Estimated by a model fitted to DFT

compound  case  method  remark  charge transition level (+2/+1) below the conduction band minimum [eV]
hexagonal La2O3  In on the La sublattice adjacent to substitutional Mo on the La site  ML-HSE06  shallow levels aren't counted  2.79